Estimates, from a fitted model

# ML-estimated band gap [electron volts]; ML-estimated isotropic shear modulus [GPa]; ML-estimated polycrystalline bulk modulus [GPa]; ML-estimated thermal conductivity [W m⁻¹ K⁻¹]
Li0.78Cu1.22ZnSnS4 | 1.77 25 62 2.46
Cu$_{0.675}$Ga$_{0.558}$Cr$_{0.062}$Ge$_{0.365}$S$_2$ | 2.09 29 61 1.90
RbInTe2 | 1.88 11 17.4 0.94
Cmcm EuSmAgSe$_3$ | 1.67 26 50.0 1.01
YScSO$_2$ | 4.15 64 125 7.2
Er$_2$TiP$_2$O$_{10}$ | 3.79 63 131 3.01
Zn$_{0.7}$Mg$_{0.3}$F$_2$ | 8.70 43 98 6.0
Pnnm Os$_{0.9}$Ru$_{0.1}$In$_2$ | 0.25 69 133 4.93
CeTmSe$_3$ | 1.10 31 71 0.96
WS$_{1.63}$Se$_{0.37}$ | 1.99 42 57 55
Fe0.75Ga1.25O3 | 2.47 80 199 7.4
Cd0.2In2.4Ag0.02Li0.38Te4 | 1.04 13 25.8 1.14
B$_6$As$_{0.96}$P$_{0.04}$ | 3.35 170 159 52
La$_8$Bi$_2$Se$_{15}$ | 0.96 31 64 0.72
Pnma Ge0.07Sn0.93Se | 0.87 18 33.4 1.12
Tl$_2$Hg$_3$Ge$_2$Se$_8$ | 1.70 13 27.1 0.362